Output of a DFT surrogate for real and hypothetical materials (not calculations).

With ML-r2SCAN, we obtain for a neutral Mg monovacancy in GaMg₂LaO₅ (Cmcm, orthorhombic) (Mg-rich) a ΔEf without atomic relaxation of 9.6 eV.

Calculations on a neutral O vacancy in SmHO (P4/nmm) (O-rich) with ML-r2SCAN yield a ΔEf without atomic relaxation of 6.4 eV.

Calculations on a neutral Zn monovacancy in Zn₃Pt₂ (P3̄m1, trigonal) (Zn-rich) with ML-r2SCAN yield a ΔEf without atomic relaxation of 1.76 eV.

Calculations on a neutral Y monovacancy in Y₄GeSe₃ (I4/mmm, tetragonal) (Y-rich) with ML-r2SCAN yield a ΔEf without atomic relaxation of 2.12 eV.

Calculations on a neutral O monovacancy in IrMg₃O₅ (Pmmm, orthorhombic) (O-rich) with ML-r2SCAN yield a ΔEf without atomic relaxation of 4.46 eV.

Calculations on a neutral N monovacancy in Al₂GaBN₄ (P2₁, monoclinic) (N-rich) with ML-r2SCAN+rVV10 yield a ΔEf without atomic relaxation of 5.7 eV.

With ML-r2SCAN, we obtain for a neutral Ca monovacancy in PtCaGe (Pnma, orthorhombic) (Ca-rich) a ΔEf without atomic relaxation of 3.42 eV.

Calculations on a neutral Si monovacancy in TiZr₂Si₂ (P4/mbm, tetragonal) (Si-rich) with ML-r2SCAN yield a ΔEf without atomic relaxation of 3.72 eV.

With ML-r2SCAN, we obtain for a neutral C monovacancy in CaC₂ (calcium dicarbide) (C2/c, monoclinic) (C-rich) a ΔEf without atomic relaxation of 3.23 eV.

Calculations on a neutral Tl monovacancy in EuTlS₂ (R3̄m, rhombohedral) (Tl-rich) with ML-r2SCAN+rVV10 yield a ΔEf without atomic relaxation of 2.03 eV.

With ML-r2SCAN, we obtain for a neutral O vacancy in C2H6ClNO4S2 (P21/c) (O-rich) a ΔEf without atomic relaxation of 2.44 eV.

With ML-r2SCAN, we obtain for a neutral O monovacancy in Gd₃ONTe₂ (Pnma, orthorhombic) (O-rich) a ΔEf without atomic relaxation of 7.0 eV.